{"formula": "Ni2PdPt5Au(11-1) slab", "sg": "P-1", "xc": "ML-DFT-r2SCAN", "surface energy γ [J m⁻²]": 1.63}
{"formula": "Mo6ZnGa3N2(21-31) slab", "sg": "R32", "xc": "ML-DFT-r2SCAN", "surface energy γ [J m⁻²]": 1.96}